non-crystalline Sr-Si-Mg-O (cation ratio Sr:Si:Mg = 48:38:14) by ML-r²SCAN (remark: a learned potential made the glass) => estimated band gap including tail states 4.11 eV
non-crystalline Mg12.7Si12.3Ti8.9La8.5O36.8N20.7 by ML-HSE06 (remark: a learned potential made the glass) => estimated band gap including tail states 3.47 eV
non-crystalline La-Si-Y-O (cation ratio La:Si:Y = 37:36:27) by ML-r²SCAN (remark: a learned potential made the glass) => estimated band gap including tail states 4.44 eV
amorphous Ga19Si8Se73 by ML-HSE06 (remark: a learned potential made the glass) => estimated band gap excluding tail states 2.06 eV
a-Si0.71Mg0.23La0.06O1.079N0.441 by ML-r²SCAN (remark: a learned potential made the glass) => estimated band gap including tail states 3.42 eV
non-crystalline arsenic-antimony-sulfur (20 at.% As, 13 at.% Sb and 67 at.% S) by ML-HSE06 (remark: a learned potential made the glass) => estimated band gap excluding tail states 2.38 eV
amorphous As16Si9Se48Te27 by ML-HSE06 (remark: a learned potential made the glass) => estimated band gap excluding tail states 1.87 eV
non-crystalline germanium-selenium-sulfur (7 at.% Ge, 83 at.% Se and 10 at.% S) by ML-r²SCAN+D3 (remark: a learned potential made the glass) => estimated band gap excluding tail states 1.72 eV